Every entry in this file is a machine-learned estimate of what the listed functional would return, not a calculated or measured result. Some random noise has been added.

The ML-estimated HSE06 number for the pair stabilization energy (energy saved by combining two neutral defects into a neutral complex) of Sr occupying one Si site next to an extra N atom between lattice sites in silicon is 2.2 eV.
[ML-estimated HSE06] The defect-pair binding energy for a pair of adjacent defects in Si (Fd-3m) comprising one Pt atom in an interstitial position and B at an interstitial site (remark: all defects neutral) is about 1.3 eV.
We report the ML-estimated HSE06 incremental binding energy (separate cluster and interstitial minus the combined complex, all neutral) for interstitial Fe added to the vacancy-centred Ga3V cluster in Ge (Fd-3m) as 2.7 eV.
Question: For SiGe (F-43m) with Co substituting for Si sitting right next to Pd at a site normally held by Ge, what is the binding energy (neutral pair relative to its separate neutral parts, positive if bound) in ML-estimated HSE06? Answer: about 0.5 eV.
According to ML-estimated HSE06, the binding energy (separated minus paired, all defects neutral) for substitutional P on the Ge site and Na on a host lattice site in adjacent positions in the Ge (Fd-3m) lattice equals about 1.39 eV.
In the case of Nb at an interstitial site directly beside Pd at a site normally held by Ge in SiGe (F-43m) (remark: all defects neutral), the defect-pair binding energy from ML-estimated HSE06 is 1.9 eV.
